ML-r2SCAN gives the (11-20) surface of KThAsSe [R3m] a surface energy of 0.72 J/m².
ML-r2SCAN+rVV10 gives Si₁₆H₁₀Nb₄O₈Zn₂ [P2₁/c] an electron effective mass m* of 1.19 mₑ.
ML-r2SCAN+rVV10 gives a PtGeSe(010)/BiPO₄(101̄0) junction (remark: this method failed a lab check) an ideal work of separation of 0.39 J/m².
ML-PBEsol gives Nb₅Fe₂Al₁₃ [I4/m] a bulk modulus B of 144 GPa.